According to ML-HSE06, the (011) surface of Rb3PO4 (P2/c) (from the bulk band edges) has an ionization energy of 4.6 eV.

At the ML-r2SCAN level, AuNi3Zr8 (#21) shows a shear modulus of 24 GPa.

According to ML-r2SCAN, Zn2Ta3B (#63) has a shear modulus of 122 GPa.

According to ML-r²SCANh, BiInO3 (Pna21) (remark: without LO-TO splitting) has a highest zone-center phonon frequency of 618 cm-1.

At the ML-r2SCAN level, amorphous Mo43Ti51Fe6 (remark: a learned potential made the glass) shows a density of 7.1 g/cm³.

At the ML-r2SCAN level, As2Mg2O5 (Cmc21) (temperature: 300) shows a mean lattice thermal conductivity with one isotope of each element at 300 K by the Boltzmann equation in r2SCAN of 5 W/(m K).

According to ML-PBEsol, ordered Mo0.75W0.25Se (#194) has a phonon-limited resistivity at 300 K of 160 μΩ cm.

At the ML-r2SCAN level, the Sc–V exchange defect in VScO4 (#141) (charge: 0) shows an energy to exchange two nearby atoms of 4.8 eV.

According to ML-r²SCAN+rVV10, HgAg2SiSe3S (#31) (temperature: 300) has a mean lattice thermal conductivity with one isotope of each element at 300 K by the Boltzmann equation in r2SCAN of 0.30 W/(m K).

At the ML-r2SCAN level, MoMg4LaLiC3N10 (#19) shows an electronic permittivity of 4.4.

At the ML-HSE06 + spin-orbit coupling level, In0.1875Al0.0625Ga0.75As/GaAs0.125P0.875 on GaP(001) (remark: this method failed a lab check) shows a hole barrier from the first layer into the second of 0.7 eV.

At the ML-HSE06 level, the N_Se defect in Mg2P2Se6 (#148) (remark: further charges may be stable) shows a transition level above valence band (0/-1) of 0.5 eV.

At the ML-r²SCAN+rVV10 with HSE06 band edges level, the tantalum diselenide/monolayer tin monosulfide junction (remark: this method failed a lab check) shows an electron barrier of 1.9 eV.

At the ML-r2SCAN level, a (201)-oriented surface of Al3MgRu2 (#19) shows a surface energy of 1.8 J/m2.

According to ML-r2SCAN, amorphous Si62La38 oxynitride with 21% N (remark: a learned potential made the glass) has a formation energy of -2.8 eV/atom.

At the ML-r²SCAN+rVV10 with HSE06 band edges level, Mg on In's site in HgIn4P4S (R3m) (in the growth that favours it most) (remark: further charges may be stable) shows a formation energy with Fermi level in mid gap of 1.5 eV.

According to ML-r2SCAN, HgCdB2CO3 (#2) (for T = 300 K) has an isotopically pure lattice thermal conductivity of 4 W/(m K).

At the ML-r²SCAN+rVV10 level, the Va_Te× defect in Be3MgTe4 (#31) (Te-rich) shows a formation energy of 4.0 eV.

According to ML-r2SCAN, the (11-2) surface of Sr3Ca2Si2N6 (C2/c) has a surface energy of 1.0 J/m2.

At the ML-r²SCAN+rVV10 level, RbLa7O2N6 (I-4m2) shows a predicted band gap of 0.7 eV.

According to ML-r²SCAN+rVV10 with HSE06 band edges, the magnesium(10-10)/monolayer MoSSe (Se side down) junction (remark: this method failed a lab check) has an electron barrier of 0.5 eV.

According to ML-r²SCAN, quasi-harmonic to first order, Ni6HfSi4 (#166) has a mean linear thermal expansion at 300 K by r2SCAN of 12 10⁻⁶/K.

At the ML-r2SCAN level, ThSeO6H2 (#62) (remark: without LO-TO splitting) shows a highest zone-center phonon frequency of 3775 cm-1.

At the ML-r²SCAN with HSE06's shift level, a-Si0.65B0.19Ta0.16O1.675N0.207 (remark: a learned potential made the glass; this method failed a lab check) shows a predicted Tauc gap of 4.7 eV.